compound & theory & remark & Schottky barrier height for electrons [eV] \\
\hline
P4/nmm ZrSiSe(001) on R-3m TlBiTe2(10-14) & ML-r²SCAN+rVV10 with HSE06 band edges & this method failed a lab check & 0.02 \\
Ibam V6Si5(110) on Fm-3m MgO(100) & ML-r²SCAN+rVV10 with HSE06 band edges & this method failed a lab check & 3.16 \\
tantalum triselenide (001) (P2$_1$/m)/magnesium aluminate (100) (Fd$\bar{3}$m) & ML-r²SCAN+rVV10 with HSE06 band edges & this method failed a lab check & 3.07 \\
lanthanum monotelluride (100) (Fm$\bar{3}$m)/Ca$_3$VN$_3$ (100) (Cmcm) & ML-r²SCAN+rVV10 with HSE06 band edges & this method failed a lab check & 0.68 \\
molybdenum phosphide (10$\bar{1}$0) (P$\bar{6}$m2)/titanium cobalt antimonide (110) (F$\bar{4}$3m) & ML-r²SCAN+rVV10 with HSE06 band edges & this method failed a lab check & 0.42 \\
chromium monoboride (010) (Cmcm)/germanium telluride (11$\bar{2}$0) (R3m) & ML-r²SCAN+rVV10 with HSE06 band edges & this method failed a lab check & 0.50 \\
Pm-3m BaNbO3(100) on F-43m ZnS(110) & ML-r²SCAN+rVV10 with HSE06 band edges & this method failed a lab check & 0.60 \\
trinickel phosphide (101) (I$\bar{4}$)/barium orthoplumbate (001) (I4/mmm) & ML-r²SCAN+rVV10 with HSE06 band edges & this method failed a lab check & -0.04 \\
Ta$_2$Te$_3$ (20$\bar{1}$) (C2/m)/gallium nitride (0001)A (P6$_3$mc) & ML-r²SCAN+rVV10 with HSE06 band edges & this method failed a lab check & 0.38 \\
niobium nitride (10$\bar{1}$1) (P$\bar{6}$m2)/Cu$_2$HgGeS$_4$ (001) (I$\bar{4}$2m) & ML-r²SCAN+rVV10 with HSE06 band edges & this method failed a lab check & 0.50 \\
niobium digermanide (10$\bar{1}$1) (P6$_2$22)/zirconium diselenide (0001) (P$\bar{3}$m1) & ML-r²SCAN+rVV10 with HSE06 band edges & this method failed a lab check & 0.17 \\
rhodium (100) (Fm$\bar{3}$m)/barium metaniobate (001) (C222$_1$) & ML-r²SCAN+rVV10 with HSE06 band edges & this method failed a lab check & 0.94 \\